Estimated by a model fitted to DFT

Within ML-estimated HSE06, Al on Hf's site next to a vacancy of Hf in polar orthorhombic HfO2 (remark: shallow levels aren't counted) is found to have a -1/-2 level relative to the VBM of 1.95 eV.